crystal; symmetry; functional; unsigned degree of spin polarisation at E_F [%]
La2Ni2Zr; Cmmm, No. 65; ML-r2SCAN meta-GGA; 1.8